Estimates for ideal, clean interfaces

formula, method, remark, work per unit area to separate the interface into two free surfaces [J m⁻²]
hexagonal cobalt(10-11)/tungsten diboride (10-12), surrogate r2SCAN+rVV10, -, 4
dizirconium silicide (101)/NiMnSb(100), surrogate r2SCAN+rVV10, -, 3.5
Fd-3m NdPt2(110) on Pna21 ZnSiN2(010), surrogate r2SCAN+rVV10, this method failed a lab check: work of separation, 2.3
cobalt monogermanide (001)/cobalt monosilicide (110), surrogate r2SCAN+rVV10, -, 3.4